{"compound": "glassy Si₁₉.₄Mg₁₃.₈P₄.₁O₆₂.₈", "method": "ML-r2SCAN", "remark": "a learned potential made the glass", "ε(0)": 5.86}